ML estimates for known or invented materials (not calculations)

crystal & symmetry & theory & remark & result \\
\hline
CdSr$_2$TeO$_6$ & P2$_1$/c & ML-HSE & - & ε$_∞$ 3.6 \\
amorphous SiO2/HfO2 with an oxide layer of 75% Ag and 25% Ce & - & ML-r²SCAN & a learned potential made the glass; this method failed a lab check; the HfO2 is largely crystalline & gate threshold voltage shift -0.78 V \\